These calculated values have been blurred a little, so none is exact

formula, space group, system, functional, remark, result
zinc-blende SiC, -, N on the C sublattice and an empty C lattice site on neighbouring sites, approximate HSE06, -, transition level for +1/0 relative to the VBM 1.65 eV
tungstenite (WS2), P63/mmc, C occupying one S site next to substitutional Mo on the W site, approximate HSE06, -, binding energy (positive if they attract) (between neutral defects) 0.25 eV
alpha-Al2O3, R-3c, Ti at a site normally held by Al and F on the O sublattice on neighbouring sites, approximate HSE06, -, binding energy for F_O(+1) + Ti_Al(-1) → F_O–Ti_Al(0) 0.97 eV
cubic GaAs, -, nearest-neighbour configuration of Ga occupying one As site and Be on the Ga sublattice, approximate HSE06, -, +1/0 transition level relative to the CBM (downward) 1.32 eV
C, Fd-3m, nearest-neighbour pair of S on the C sublattice and one Mg atom in place of a host C atom, approximate HSE06, -, position of the +2/+1 level above the VBM 0.5 eV
zinc-blende AlAs, -, V_Al-H_i complex, approximate HSE06, v_Al–H_i can rearrange into a lower defect; v_Al can rearrange into a lower defect, binding energy at E_F = mid-gap 2.17 eV
monoclinic ZrO2, -, Ga substituting for Zr adjacent to the Ti_Zr substitutional defect, approximate HSE06, -, ε(-1/-2) referenced to the valence band edge 4.42 eV
cubic Y2O3, Ia-3, N on O's site next to a vacancy of O, approximate HSE06, -, "complex binding energy, N_O(+2) + v_O(+2) → N_O–v_O(+4) -0.94 eV"
alpha-quartz SiO2, P3221, Al atom occupying a Si site next to substitutional S on the O sublattice, approximate HSE06, -, binding energy (positive if they attract) (between neutral defects) 2.1 eV
zircon-type HfSiO4, -, 1NN complex of an interstitial H atom with a vacancy on the Si sublattice, approximate HSE06, the host may rearrange around v_Si–H_i(+1); the host may rearrange around v_Si–H_i(0), +1/0 thermodynamic level below the CBM 4.88 eV
polar orthorhombic HfO2, -, complex of the Ta-on-Hf substitution and N on the O sublattice at nearest-neighbour separation, approximate HSE06, some electrons of N_O–Ta_Hf(-3) may be the host's own, transition level above valence band (-1/-3) 5.68 eV
diamond cubic Si, Fd-3m, nearest-neighbour configuration of an interstitial F atom and the Bi-on-Si substitution, approximate HSE06, -, binding energy (positive if they attract) (Fermi level at the conduction band's bottom) 0.99 eV
YF3, Pnma, "Au migration by the interstitial mechanism, orthorhombic, charge -1", approximate HSE06, -, energy barrier for diffusion (excluding formation) (in all three dimensions) 1.13 eV
Ga2O3, C2/m, "molybdenum migration by the interstitial mechanism, β-phase, charge +4, unpaired electrons: 2", approximate r2SCAN, "r2SCAN's barrier changed by +0.31 eV from the smaller supercell to the larger, so it may not be converged in the cell's size; In r2SCAN a form with the displaced host atom further from the guest, or the host further rearranged, lies up to 0.3 eV below the lowest compact form", migration barrier (along [0 0 1]) 1.26 eV
wurtzite GaN, P63mc, As_N-N_i complex, approximate HSE06, As_N–N_i(-1) is lower with its parts further apart, charge-conserving binding energy for As_N(0) + N_i(-1) → As_N–N_i(-1) -0.34 eV
rutile SnO2, P42/mnm, N substituting for O, approximate HSE06, -, ε(0/-1) measured down from the conduction band edge 0.58 eV
molybdenite (MoS2), P63/mmc, Se substituting for S paired with a V_Mo vacancy, approximate HSE06, Se_S–v_Mo(-3) may not be converged, transition level above valence band (-2/-3) 1.56 eV
β-Si3N4, P63/m, nearest-neighbor pair of Ge replacing a Si atom and Al substituting for Si, approximate HSE06, Al_Si–Ge_Si(-3) has rearranged away from the named sites; some electrons of Al_Si–Ge_Si(-3) may be the host's own, -1/-3 charge-state transition energy above the VBM 5.12 eV
wurtzite ZnO, -, complex of a vacancy on the zinc site and a vacant zinc site, approximate HSE06, the host may rearrange around v_Zn–v_Zn(-1), pair binding energy at total charge -1 1.26 eV
zinc-blende SiGe, F-43m, "substitutional Ga on the Si site paired with one Ga atom in place of a host Si atom at nearest-neighbour distance, an ordered alloy", approximate HSE06, -, 0/-1 thermodynamic level (from VBM) -0.3 eV
hexagonal La2O3, -, F on O's site next to Sr on La's site, approximate HSE06, a level of F_O(0) may be missing, binding energy in the neutral charge state 4.74 eV
Y3Al5O12, Ia-3d, "interstitial Ni with charge 0, garnet", approximate r2SCAN, -, migration barrier (in all three dimensions) 0.95 eV
bulk 2H-WSe2, -, Se-site N with an adjacent Se vacancy in the +1 charge state, approximate r2SCAN, -, migration barrier (within the (0 0 1) plane) 3.95 eV
orthorhombic Si2N2O, -, B_Si-V_O complex, approximate HSE06, -, charge-neutral pair binding energy 3.09 eV